Estimated by a model fitted to DFT

Calculations on the tetragonal Sn(100)/TaN(11-20) (P-6m2) interface with ML-predicted r2SCAN+rVV10 yield a work of separation of 2.5 J m⁻².
With ML-predicted r2SCAN+rVV10, we obtain for the cubic SrTiO₃(110)/pyrochlore-type La₂Zr₂O₇(110) interface a work of separation of 1.1 J m⁻².
Calculations on the cubic TiN(100)/orthorhombic Ru₂Si(001) interface with ML-predicted r2SCAN+rVV10 yield a work of separation of 2.5 J m⁻².
With ML-predicted r2SCAN+rVV10, we obtain for the Na(110)–polar orthorhombic hafnia-structured HfO₂(100) interface (remark: this method failed a lab check: a work of adhesion's change between two substrates) a work of separation of 0.9 J m⁻².
Calculations on the V(110)–TiSi-ended Ti₅Si₃(0001) interface with ML-predicted r2SCAN+rVV10 (remark: this method has passed no lab check, and failed one on pairs that react) yield a work of separation of 4.5 J m⁻².
Calculations on Pm-3m Sr3SnO(100) on Fm-3m MgS(100) with ML-predicted r2SCAN+rVV10 (remark: this method failed a lab check: work of separation) yield a work of separation of 1.1 J m⁻².
Calculations on the rhombohedral perovskite LaCuO₃(01-12)/hexagonal PbI₂(0001) interface with ML-predicted r2SCAN+rVV10 (remark: this method failed a lab check: work of separation) yield a work of separation of 0.4 J m⁻².
With ML-predicted r2SCAN+rVV10, we obtain for the 413 MAX phase AlTi₄N₃(0001)/FeB-type TiB(101) interface a work of separation of 4.6 J m⁻².
With ML-predicted r2SCAN+rVV10, we obtain for P63/mmc Pt2B(0001) on P-3m1 Ho2O2Se(0001) (remark: this method failed a lab check: work of separation) a work of separation of 1.2 J m⁻².
Calculations on Im-3m Na(110) on R-3m RbYS2(10-14) with ML-predicted r2SCAN+rVV10 (remark: this method failed a lab check: work of separation) yield a work of separation of 0.3 J m⁻².
With ML-predicted r2SCAN+rVV10, we obtain for the cubic TlBr(110)/cubic KZnF₃(110) interface a work of separation of 0.6 J m⁻².
With ML-predicted r2SCAN+rVV10, we obtain for the hexagonal Cd(10-11)/hexagonal WB₂(0001) interface a work of separation of 3 J m⁻².
Calculations on the cubic GeTe(111)/rhombohedral IrF₃(0001) interface with ML-predicted r2SCAN+rVV10 yield a work of separation of 1.2 J m⁻².
Calculations on P-3m1 Ba3MgNb2O9(10-12) on Fm-3m GeTe(100) with ML-predicted r2SCAN+rVV10 yield a work of separation of 0.7 J m⁻².
Calculations on the orthorhombic Ag₂GeS₃(100)/cubic PbS(100) interface with ML-predicted r2SCAN+rVV10 yield a work of separation of 0.4 J m⁻².
Calculations on Fm-3m ZrO2(110) on I-42d CuAlS2(110) with ML-predicted r2SCAN+rVV10 yield a work of separation of 1.8 J m⁻².
With ML-predicted r2SCAN+rVV10, we obtain for the scheelite-type SrZnF₄(001)/hexagonal ZnO(10-10) interface a work of separation of 1.2 J m⁻².
Calculations on the cubic YPd₃(111)/hexagonal Pt₂Ge(11-21) interface with ML-predicted r2SCAN+rVV10 yield a work of separation of 3.1 J m⁻².
With ML-predicted r2SCAN+rVV10, we obtain for P63/mmc Cd(0001) on P-6m2 MoP(0001) a work of separation of 2.6 J m⁻².
Calculations on the TaN(11-20) (P-62m)/full-Heusler Co₂MnGe(100) interface with ML-predicted r2SCAN+rVV10 yield a work of separation of 3.2 J m⁻².
Calculations on the hexagonal Ti₂AlC(0001)/rhombohedral MgPSe₃(0001) interface with ML-predicted r2SCAN+rVV10 (remark: this method failed a lab check: work of separation) yield a work of separation of 3.3 J m⁻².
With ML-predicted r2SCAN+rVV10, we obtain for the Ag(001)–La₂SiO₅(100) interface (remark: this method failed a lab check: a work of adhesion's change between two substrates) a work of separation of 0.8 J m⁻².
Calculations on R-3m MoB2(10-11) on I4/mmm TiH2(112) with ML-predicted r2SCAN+rVV10 yield a work of separation of 3.4 J m⁻².
With ML-predicted r2SCAN+rVV10, we obtain for F-43m BN(100) on Fm-3m Rb2PtCl6(100) a work of separation of 0.4 J m⁻².
With ML-predicted r2SCAN+rVV10, we obtain for the cubic Si(110)/trigonal BaMg₂As₂(0001) interface a work of separation of 1.1 J m⁻².
Calculations on the hexagonal Sc₂O₂S(0001)/6H SiC(0001)B interface with ML-predicted r2SCAN+rVV10 yield a work of separation of 1.5 J m⁻².
Calculations on the cubic MgAu(111)/cubic Cu₃Au(111) interface with ML-predicted r2SCAN+rVV10 yield a work of separation of 2.3 J m⁻².
Calculations on the orthorhombic YGe(001)/face-centered cubic Au(110) interface with ML-predicted r2SCAN+rVV10 yield a work of separation of 2.8 J m⁻².
Calculations on the face-centered cubic Rh(111)/tetragonal BaAu₂O₄(110) interface with ML-predicted r2SCAN+rVV10 (remark: this method failed a lab check: work of separation) yield a work of separation of 1.8 J m⁻².
Calculations on the tetragonal PbTiO₃(100)/cubic AlAs(100) interface with ML-predicted r2SCAN+rVV10 yield a work of separation of 1.9 J m⁻².
With ML-predicted r2SCAN+rVV10, we obtain for the Ga(010)–YF₃(001) interface (remark: this method failed a lab check: a work of adhesion's change between two substrates) a work of separation of 0.4 J m⁻².
Calculations on the Pb(001)–BaF₂(111) interface with ML-predicted r2SCAN+rVV10 (remark: this method failed a lab check: a work of adhesion's change between two substrates) yield a work of separation of 0.3 J m⁻².